Machine-learning estimates, not calculations

{"formula": "4H-SiC", "case": "Te_Si substitutional defect next to one F atom in place of a host C atom", "xc": "surrogate HSE06", "charge-neutral pair binding energy [eV]": 2.81}
{"formula": "monoclinic HfO2", "case": "nearest-neighbor pair of a Na_i interstitial and substitutional F on the O sublattice", "xc": "surrogate HSE06", "binding energy (positive if they attract) (F_O(+1) + Na_i(-1) → F_O–Na_i(0)) [eV]": 0.69}
{"formula": "monoclinic Ga2O3", "case": "nearest-neighbour configuration of H at an interstitial site and interstitial C", "xc": "ML-predicted HSE06", "binding energy for E_F pinned at mid-gap [eV]": -0.4}
{"formula": "θ-Al2O3", "case": "single Cu interstitial and the S_O substitutional defect side by side", "xc": "estimated HSE06", "binding energy of the neutral pair [eV]": 0.62}
{"formula": "cubic diamond (C)", "case": "Si on C's site next to interstitial Ni", "xc": "surrogate HSE06", "binding energy (positive if they attract) (Si_C(0) + Ni_i(+1) → Si_C–Ni_i(+1)) [eV]": 0.16}
{"formula": "α-quartz SiO2", "case": "nearest-neighbor pair of an extra, interstitial K atom and interstitial Cr", "xc": "ML-predicted HSE06", "binding energy associated with Cr_i(-1) + K_i(+1) → Cr_i–K_i(0) [eV]": 1.96}
{"formula": "zinc-blende GaAs", "sg": "F-43m", "case": "nearest-neighbour pair of one H atom in an interstitial position and Sr substituting for Ga", "xc": "ML-predicted HSE06", "complex binding energy with E_F at mid-gap [eV]": 0.89}
{"formula": "2H-MoS2", "case": "Ca_Mo-Ta_Mo pair", "xc": "ML-HSE06", "binding energy (positive if they attract) (Ca_Mo(-2) + Ta_Mo(-1) → Ca_Mo–Ta_Mo(-3)) [eV]": -0.96}
{"formula": "crystalline InGaZnO4, with Ga and Zn ordered in rows", "case": "Na_Ga-Zn_O pair", "xc": "surrogate HSE06", "binding energy (positive if they attract) (Fermi level at the valence band's top) [eV]": 3.01}
{"formula": "CuAu-type InGaAs2", "case": "one Se atom in place of a host As atom and Y substituting for In on neighbouring sites, an ordered alloy", "xc": "ML-predicted HSE06", "binding energy for Se_As(+1) + Y_In(0) → Se_As–Y_In(+1) [eV]": 0.13}
{"formula": "Hf0.5Zr0.5O2 in hafnia's polar orthorhombic form, with Hf and Zr in alternate (001) planes", "case": "In at a Hf site next to Sc at a Zr site", "xc": "ML-estimated HSE06", "binding energy (positive if they attract) (between neutral defects) [eV]": 0.81}
{"formula": "bulk 2H-WS2", "case": "nearest-neighbor pair of phosphorus at a sulfur site and barium substituting for tungsten", "xc": "surrogate HSE06", "binding energy with pair and constituents neutral [eV]": 0.84}
{"formula": "zinc-blende InP", "case": "single Ag atom replacing In with Li substituting for In as its nearest neighbour", "xc": "surrogate HSE06", "binding energy (attraction positive) for Ag_In(-1) + Li_In(-2) → Ag_In–Li_In(-3) [eV]": -0.3}
{"formula": "zinc-blende AlAs", "case": "Ag substituting for Al and Sc occupying one Al site side by side", "xc": "estimated HSE06", "binding energy for all-neutral constituents [eV]": 0.09}
{"formula": "hexagonal La2O3", "case": "substitutional Sr on the La site next to Cl at a site normally held by O", "xc": "ML-predicted HSE06", "binding energy (positive if they attract) (Cl_O(+3) + Sr_La(0) → Cl_O–Sr_La(+3)) [eV]": 0.55}
{"formula": "Si2N2O", "sg": "Cmc21", "case": "Al on Si's site next to Nb on Si's site", "xc": "ML-predicted HSE06", "binding energy for all-neutral constituents [eV]": 3.36}
{"formula": "m-ZrO2", "case": "Cu on Zr's site next to Ga on Zr's site", "xc": "surrogate HSE06", "binding energy of the pair in charge state 0 [eV]": 1.16}
{"formula": "cubic BN", "case": "complex of As on the N site and a Cr atom at an interstitial site", "xc": "estimated HSE06", "energy lowering upon pairing, As_N(0) + Cr_i(+1) → As_N–Cr_i(+1) [eV]": 0.5}
{"formula": "silicon", "case": "complex of the Cu_i defect and substitutional Bi on the Si site at nearest-neighbour separation", "xc": "ML-estimated HSE06", "energy gain upon Bi_Si(+1) + Cu_i(+1) → Bi_Si–Cu_i(+2) [eV]": -0.39}
{"formula": "bixbyite Sc2O3", "case": "germanium in place of one scandium atom next to phosphorus on the oxygen site", "xc": "estimated HSE06", "fixed-charge binding energy (q = +2) [eV]": 1.3}
{"formula": "zinc-blende SiGe", "sg": "F-43m", "case": "copper at a silicon site paired with scandium at a germanium site, an ordered alloy", "xc": "ML-predicted HSE06", "binding energy (positive if they attract) (Cu_Si(-1) + Sc_Ge(-1) → Cu_Si–Sc_Ge(-2)) [eV]": 0.24}
{"formula": "bixbyite In2O3", "sg": "Ia-3", "case": "La on In's site next to S on O's site", "xc": "ML-HSE06", "binding energy of the complex formed via La_In(0) + S_O(+4) → La_In–S_O(+4) [eV]": 0.35}
{"formula": "alpha-Ge", "case": "substitutional C on the Ge sublattice paired with substitutional F on the Ge sublattice", "xc": "ML-HSE06", "fixed-charge binding energy for C_Ge(0) + F_Ge(-1) + 2 e⁻ → C_Ge–F_Ge(-3) [eV]": 0.93}
{"formula": "wurtzite AlN", "sg": "P63mc", "case": "Mg on Al's site next to Sc on Al's site", "xc": "ML-predicted HSE06", "pair binding energy for a Fermi level at the conduction band's bottom [eV]": 0}
{"formula": "rock-salt MgO", "case": "Be interstitial next to a Li_i interstitial", "xc": "ML-predicted HSE06", "binding energy of the 0 complex [eV]": 0.48}
{"formula": "2H-WSe2", "sg": "P63/mmc", "case": "nearest-neighbor pair of a missing W atom and a Si_Se substitution", "xc": "surrogate HSE06", "E_B (neutral) [eV]": 1.93}
{"formula": "zinc-blende ZnS", "case": "first-neighbour pair formed by an interstitial Li atom and one Sn atom in place of a host Zn atom", "xc": "ML-predicted HSE06", "pair binding energy at total charge +3 [eV]": -0.81}
{"formula": "α-CaF2", "case": "N on F's site next to Ta on Ca's site", "xc": "surrogate HSE06", "stabilization energy of the pair in N_F(-2) + Ta_Ca(0) → N_F–Ta_Ca(-2) [eV]": 1.15}
{"formula": "wurtzite GaN", "sg": "P63mc", "case": "nearest-neighbor pair of interstitial C and substitutional Li on the Ga sublattice", "xc": "ML-estimated HSE06", "fixed-charge binding energy for Li_Ga(-2) + C_i(0) → Li_Ga–C_i(-2) [eV]": 1.12}
{"formula": "cuprite Cu2O", "case": "complex of chlorine substituting for oxygen and tellurium on the oxygen site", "xc": "surrogate HSE06", "binding energy (positive if they attract) (Cl_O(+1) + Te_O(0) → Cl_O–Te_O(+1)) [eV]": 0.1}
{"formula": "zinc-blende GaP", "case": "Hf occupying one Ga site with Zr on the Ga sublattice as its nearest neighbour", "xc": "ML-predicted HSE06", "pair binding energy for a Fermi level at mid-gap [eV]": -0.24}
{"formula": "wurtzite ZnO", "sg": "P63mc", "case": "Nb_Zn-P_O complex", "xc": "ML-estimated HSE06", "binding energy (positive if they attract) (between neutral defects) [eV]": 2.1}